ML estimates for known or invented materials:

[ML-r²SCAN] Co3Ir4Zn [R-3m]: shear modulus μ = 120 GPa
[ML-r²SCAN+rVV10] tetragonal TiAl3(001)/cubic ScB12(111) interface (remark: this method failed a lab check): work of interfacial separation = 5.43 J/m2
[ML-r²SCAN] Ni4Lu3SrSi8 [Pmm2]: shear modulus μ = 65 GPa
[ML-HSE] SmCOB [Cm] (remark: 4f levels left out): estimated band gap = 6.19 eV